Approximate values: calculated results with some random noise added.

For the n-type SBH for the Os/GaSb(001) interface (remark: this method failed a lab check: a barrier's change between two contacts on one III–V crystal; this method failed a lab check: a barrier's change between two nitrides or other such compounds on Si or Ge), the approximate r2SCAN with HSE06 band edges value is about 0.3 eV.
Evaluating the upper bound to the energy barrier for migration in three dimensions for diffusion of interstitial oxygen in wurtzite AlN (-2 charge state) with approximate r²SCAN gives about 1.7 eV.
Within approximate r²SCAN, the strongest segregation energy for Au with Re in solid solution (400 K) comes to about -0.5 eV.
Based on approximate HSE, the segregation energy from bulk InP for Be_Al or Be_In at the In0.5Al0.5As/InP(001) interface (1.43×10¹⁴/cm²) is estimated at -0.23 eV.
For a system consisting of WSSe on Mo0.25W0.75S2 (remark: this method failed a lab check: barrier for holes), the approximate r2SCAN+rVV10 with HSE06 band edges valence-band edge of Mo0.25W0.75S2 above that of WSSe is about -0.81 eV.
Note on diffusion of interstitial magnesium in diamond-cubic C (+2 charge state): E_mig for 3D diffusion with approximate HSE is 1.80 eV.
The ΔE relative to the closest pair (lowest found, q = 0, d = 3.43 Å) that approximate r²SCAN assigns to the hafnium–nitrogen complex (Hf_Al–N_O) in corundum (Al2O3) is about 0.1 eV.
Estimated maximum saddle-point energy of jumps in which the solute moves for diffusion of the Ni_Ca-V_Ca complex in fluorite-type CaF2 (-2 charge state, unpaired electrons: 2) (approximate HSE): about 1.4 eV.
This section concerns Si migration by the vacancy mechanism in HfO2 (P21/c, monoclinic, on Hf's site, paired with a vacancy of Hf, charge -4), whose maximum saddle-point energy of jumps in which the solute moves in approximate HSE is 4.3 eV.
Here the ΔE_seg per defect for a Σ13(510) grain boundary in W with B at interstitial sites 1 and 3 is given by approximate r²SCAN as -3.0 eV.
System: diffusion of the N_O-V_O complex in zircon-type ZrSiO4 (+1 charge state) (remark: In r2SCAN a form with the empty site further from the guest, or the host further rearranged, lies up to 0.5 eV below the lowest compact form; The r2SCAN search in 96 sites also met a path whose top is at only about 1.8 eV); functional: approximate r²SCAN; upper bound to the energy barrier for migration in three dimensions: 2.57 eV.
The Ec − ε(3+/2+) obtained with approximate HSE for the carbon–yttrium complex (C_O–Y_Al) in α-Al2O3 (remark: the host may rearrange around C_O–Y_Al(+2)) is 5.7 eV.
In this work, the valence-band edge of SiH above that of SrFI for SrFI/SiH bilayer (remark: this method failed a lab check: barrier for holes) at the approximate r2SCAN+rVV10 with HSE06 band edges level is about 1.99 eV.
Checked the approximate HSE change in the band discontinuities ΔEv and ΔEc (In0.5Al0.5As minus InP) for Ga in place of Al or In at the interface of In0.5Al0.5As on InP(001) (1.43×10¹⁴ per cm²) and got about 0.01 eV.
For the beryllium–gallium complex (Be_Si–Ga_Si) in 4H-SiC, we find the approximate HSE Ec − ε(0/1-) to be about 2.91 eV.
Q: What is the approximate r²SCAN ε(1+/1-) − Ev for substitutional fluorine on the oxygen site in rock-salt MgO (remark: at or just beyond a band edge in HSE06)? A: 6.17 eV.
The approximate HSE E_mig for 3D diffusion for La migration by the interstitial mechanism in GaAs (F-43m, zinc-blende, charge +3) is about 1.36 eV.
With the approximate r2SCAN (VASP, relaxed, k points: 4) functional, the change in electron Schottky barrier height for the In-doped a-Ti0.50(Si,Ge)0.50/Si0.5Ge0.5 contact (wide sample 1, dopant on Si site 1 in plane 3, coordination: 2 Ge + 2 Si) works out to 0.20 eV.
